As2Te2S (R-3m), Pd interstitial by an ML model of the study of a defect (r2SCAN+rVV10, against HSE06's band edges) (remark: further charges may be stable) => ΔEf of the defect at midgap under optimal growth conditions for its formation 1.24 eV
NaSnB6 (Cmce), Al interstitial by an ML model of the study of a defect (r2SCAN, against HSE06's band edges) (remark: further charges may be stable) => ΔEf of the defect at midgap under optimal growth conditions for its formation 3.68 eV
AlTaO4 (C2/m), Bi atom occupying a Ta lattice site, in the growth that favours it most by ML-r2SCAN with HSE06 band edges (remark: further charges may be stable) => formation energy (EF = Eg/2) 2.50 eV
AgAlS2 (I-42d), Lu atom occupying an Ag lattice site, in the growth that favours it most by ML-r2SCAN with HSE06 band edges (remark: further charges may be stable) => formation energy (EF = Eg/2) 2.05 eV
Ba2GaNbO6 (Fm-3m), La on Ba's site, in the growth that favours it most by ML-r2SCAN with HSE06 band edges (remark: further charges may be stable) => formation energy (EF = Eg/2) -0.86 eV
Li2CeSc2Se6 (C2/m), Sc on Li's site, in the growth that favours it most by ML-r2SCAN with HSE06 band edges (remark: further charges may be stable) => formation energy (EF = Eg/2) -0.50 eV
In3AsSe3 (Cm), I atom occupying a Se lattice site, in the growth that favours it most by ML-r2SCAN+rVV10 with HSE06 band edges (remark: further charges may be stable) => formation energy (EF = Eg/2) 0.33 eV
GaVO4 (I-4), W atom occupying a vanadium lattice site by an ML model of the study of a defect (r2SCAN, against HSE06's band edges, with one trapped carrier's self-interaction removed) (remark: further charges may be stable) => ΔEf of the defect at midgap under optimal growth conditions for its formation 0.43 eV
MgF2 (P42/mnm), O atom occupying a F lattice site, in the growth that favours it most by ML-r2SCAN with HSE06 band edges (remark: further charges may be stable) => formation energy (EF = Eg/2) 1.65 eV
CuGaSeS (I212121), Mg atom occupying a Ga lattice site by an ML model of the study of a defect (r2SCAN, against HSE06's band edges) (remark: further charges may be stable) => ΔEf of the defect at midgap under optimal growth conditions for its formation 0.13 eV
MgGaON (Pca21), H interstitial by an ML model of the study of a defect (r2SCAN, against HSE06's band edges) (remark: further charges may be stable) => ΔEf of the defect at midgap under optimal growth conditions for its formation 1.05 eV
TlAlS2 (C2/c), Be atom occupying an Al lattice site by an ML model of the study of a defect (r2SCAN+rVV10, against HSE06's band edges) (remark: further charges may be stable) => ΔEf of the defect at midgap under optimal growth conditions for its formation 0.05 eV
SiC (P63mc), Ni interstitial, in the growth that favours it most by ML-r2SCAN with HSE06 band edges (remark: further charges may be stable) => formation energy (EF = Eg/2) 5.06 eV
Zn2Ca3Se5 (I-4m2), Sb atom occupying a Se lattice site by an ML model of the study of a defect (r2SCAN+rVV10, against HSE06's band edges, with one trapped carrier's self-interaction removed) (remark: further charges may be stable) => ΔEf of the defect at midgap under optimal growth conditions for its formation 1.36 eV
GaS (P-6m2), P interstitial, in the growth that favours it most by ML-r2SCAN+rVV10 with HSE06 band edges (remark: further charges may be stable) => formation energy (EF = Eg/2) 2.57 eV
Zn2OS (I-42d), Li atom occupying a Zn lattice site, in the growth that favours it most by ML-r2SCAN with HSE06 band edges (remark: further charges may be stable) => formation energy (EF = Eg/2) 0.80 eV